Machine-learning estimates, not calculations

| Crystal | Theory | Remark | Work of separation [J/m²] |
|---|---|---|---|
| Si-terminated Mo$_5$Si$_3$(110) with a Ti(0001) overlayer | estimated r2SCAN+rVV10 | this method has passed no lab check, and failed one on pairs that react | 4.65 |
| I4/mmm TiGa3(112) on Fm-3m TbAs(100) | estimated r2SCAN+rVV10 | - | 1.44 |
| cubic ZrRu(110) with a hexagonal CuS(0001) overlayer | estimated r2SCAN+rVV10 | - | 3.69 |
| monoclinic NdS$_2$(010) with a tetragonal Sr$_2$TiO$_4$(001) overlayer | estimated r2SCAN+rVV10 | - | 0.87 |
| Fm-3m K2S(110) on Pm-3m Rb3AuO(110) | estimated r2SCAN+rVV10 | - | 0.37 |
| tetragonal MnIr(112) with a cubic TmIn$_3$(100) overlayer | estimated r2SCAN+rVV10 | - | 3.16 |
| orthorhombic Hf$_3$AlN(001) with a tetragonal Nb$_4$O$_5$(201) overlayer | estimated r2SCAN+rVV10 | - | 2.98 |
| cubic BaZrO$_3$(100) with a cubic Ar(100) overlayer | estimated r2SCAN+rVV10 | - | 0.17 |
| cubic LiGa(111) with a cubic ScAl$_3$(111) overlayer | estimated r2SCAN+rVV10 | - | 1.14 |
| rhombohedral Ni$_3$C(10$\bar{1}$4) with a tetragonal FePt(001) overlayer | estimated r2SCAN+rVV10 | - | 4.39 |
| trigonal Tm$_2$O$_2$S(0001) with a hexagonal Cr$_2$AlC(0001) overlayer | estimated r2SCAN+rVV10 | this method failed a lab check: work of separation | 2.35 |
| monoclinic LaTaO$_4$(001) with a cubic Pd(110) overlayer | estimated r2SCAN+rVV10 | this method failed a lab check: work of separation | 1.36 |
| orthorhombic Mg$_2$PN$_3$(100) with a tetragonal NbPd$_3$(112) overlayer | estimated r2SCAN+rVV10 | this method failed a lab check: work of separation | 1.98 |
| hexagonal SrP(10$\bar{1}$0) with a rhombohedral NaInSe$_2$(10$\bar{1}$4) overlayer | estimated r2SCAN+rVV10 | - | 1.01 |
| P63/mmc PtSn(10-11) on Cmme Pb2OClF(111) | estimated r2SCAN+rVV10 | this method failed a lab check: work of separation | 0.94 |
| BaO-terminated BaTiO$_3$(001) with a CuPd(110) overlayer | estimated r2SCAN+rVV10 | this method failed a lab check: a work of adhesion's change between two substrates | 0.85 |
| tetragonal Ba$_2$ZrO$_4$(001) with a cubic Ti$_3$InN(111) overlayer | estimated r2SCAN+rVV10 | this method failed a lab check: work of separation | 1.19 |
| ZrSi$_2$(001) with an Os(0001) overlayer | estimated r2SCAN+rVV10 | this method has passed no lab check, and failed one on pairs that react | 4.07 |
| tetragonal CuPN$_2$(100) with an orthorhombic Ni$_3$B(010) overlayer | estimated r2SCAN+rVV10 | this method failed a lab check: work of separation | 3.83 |
| tetragonal SrWO$_4$(101) with a hexagonal V$_2$AlC(0001) overlayer | estimated r2SCAN+rVV10 | this method failed a lab check: work of separation | 1.12 |
| tetragonal GeO$_2$(110) with a cubic Al(110) overlayer | estimated r2SCAN+rVV10 | this method failed a lab check: work of separation | 1.72 |
| orthorhombic FeP$_2$(010) with a tetragonal CuInS$_2$(103) overlayer | estimated r2SCAN+rVV10 | - | 1.21 |
| trigonal CaSb$_2$O$_6$(10$\bar{1}$1) with a cubic Mo(110) overlayer | estimated r2SCAN+rVV10 | this method failed a lab check: work of separation | 2.85 |
| rhombohedral TiNb$_3$O$_6$(10$\bar{1}$1) with a tetragonal Mn$_2$Au(001) overlayer | estimated r2SCAN+rVV10 | this method failed a lab check: work of separation | 1.68 |
| HfGeO$_4$(112) with a Mo(110) overlayer | estimated r2SCAN+rVV10 | this method failed a lab check: a work of adhesion's change between two substrates | 2.75 |
| Fd-3m SrPd2(100) on R-3m Bi(0001) | estimated r2SCAN+rVV10 | - | 1.4 |
| cubic BAs(110) with a cubic ScPt(110) overlayer | estimated r2SCAN+rVV10 | this method failed a lab check: work of separation | 2.19 |
| NiAl(110) on Hf-ended HfB2(0001) (aluminium diboride structure) | estimated r2SCAN+rVV10 | this method has passed no lab check, and failed one on pairs that react | 4.19 |
| cubic SrPd$_2$(100) with a monoclinic Pd$_7$Se$_2$(10$\bar{1}$) overlayer | estimated r2SCAN+rVV10 | - | 2.83 |
| tetragonal Cu$_2$CdSiTe$_4$(001) with a tetragonal CrO$_2$(110) overlayer | estimated r2SCAN+rVV10 | this method failed a lab check: work of separation | 0.95 |
| Pnnm NiSb2(101) on Im-3m V(100) | estimated r2SCAN+rVV10 | - | 2.76 |
| rhombohedral RbHoS$_2$(10$\bar{1}$4) with an orthorhombic YCuS$_2$(100) overlayer | estimated r2SCAN+rVV10 | - | 0.59 |